Surrogate-model predictions

Formula & Symmetry & Case & Functional & Result \\
\hline
tetragonal ZrO2 & - & V_O-mediated N_O diffusion, 3+ charge state & ML-predicted DFT-r2SCAN & migration barrier 1.08 eV \\
α-Al2O3 & #167 & K–F defect pair (K_Al–F_i) & ML-estimated DFT-HSE06 & association energy (E_F = E_v + E_g/2, isolated defects minus complex) -0.07 eV \\